# Values estimated by a neural network for possibly hypothetical materials (not calculations)

[ML-r²SCAN+rVV10] Li3AsSe4(001) surface in I-42m: surface energy γ = 0.41 J/m2
[ML-r²SCAN+rVV10] Ni(111) on TeO2(101) (paratellurite structure) (remark: this method failed a lab check): work of interfacial separation per unit area = 1.16 J/m2
[ML-hybrid DFT (HSE06)] C22H22CuNb4O6 in P-1: estimated energy gap = 2.47 eV
[ML-r²SCAN+rVV10 with HSE06 band edges] Bi(0001) on wolframite-type InTaO4(−111): n-type SBH = 2.02 eV
[ML-hybrid DFT (HSE06)] RaNi2(AsO4)2 in R-3: estimated energy gap = 4.76 eV
[an ML model of a dielectric-dependent hybrid+SOC] BaTi0.5Ge0.5O3/Ba0.5Sr0.5TiO3 heterojunction, strained to SrTiO3 (001) (remark: this method failed a lab check): conduction band offset (second layer relative to the first layer) = -0.97 eV
[ML-r²SCAN+rVV10 with HSE06 band edges] Au(111) on scheelite-type CaMoO4(001): n-type SBH = 1.17 eV
[ML-DFT (r2SCAN)] Os3P in I-4, Os–P exchange defect, charge: 0: swap energy ΔE_swap for two nearby atoms = 2.14 eV
[ML-DFT (r2SCAN)] LaSnF7 in P21/c: ion-clamped dielectric constant = 2.17
[ML-DFT (r2SCAN)] Pd5PtSnGe2 in Pm: E_f = -0.48 eV atom⁻¹
[ML-r²SCAN+rVV10] bilayer NiBr2 (remark: this method failed a lab check): separation work = 0.220 J/m2
[ML-DD-RSH-CAM] BaLa2PtO5 in P4/mbm, substitutional chlorine impurity at the oxygen site (remark: further charges may be stable): transition level ε(+/0) measured from the VBM = 3.40 eV
[ML-r²SCAN+rVV10 on a learned potential's paths] Pd13S3 in Fd-3m, sulfur vacancy (V_S) diffusion, path: the easiest: activation energy for migration = 1.37 eV
[ML-r²SCAN+rVV10] La8As5Se in I-4: bulk modulus K = 67 GPa
[ML-r²SCAN with HSE06 band edges] AlGa7N8 in F-43m, interstitial nitrogen (remark: further charges may be stable): acceptor ionization energy (0/-) = 2.67 eV
[ML-DFT (r2SCAN)] amorphous Fe45Zn55 (remark: a learned potential made the glass): energy of formation = 0.14 eV atom⁻¹
[ML-DFT (r2SCAN)] InGa14Al in Amm2: Drude plasma energy ħΩ_p = 8.19 eV
[ML-r²SCAN+rVV10] film of P-4m2 InGaP2(112) [zincblende (110)] on P21/c XeF4(10-2) (remark: this method failed a lab check): interface separation energy = 2.87 J/m2
[ML-DFT-PBEsol] Ti9Ge2N4(0001) surface in P-3c1: work function = 4.54 eV
[ML-r²SCAN and r²SCAN+rVV10] NbSeSBrF in C2/m: static dielectric constant ε0 = 7.5
[ML-r²SCAN+rVV10 with HSE06 band edges] Pmmn Cu3Al(100)/P4/nmm LaOCl(001) (remark: this method failed a lab check): n-type SBH = 1.96 eV
[ML-DFT (r2SCAN)] amorphous Cu35Ni17Si45O3 (mass density 2.547 g cm⁻³) (remark: a learned potential made the glass): static relative permittivity = 17.7
[ML-HSE06+SOC] Zn0.875Mg0.125S0.0625Se0.9375/Al0.25Ga0.75As heterojunction, strained to GaAs (001) (remark: this method failed a lab check): valence band offset (first layer relative to the second layer) = -0.93 eV
[ML-DFT (r2SCAN)] Ni13Ca8Nb2B6 in Fm-3m: G-modulus = 47.6 GPa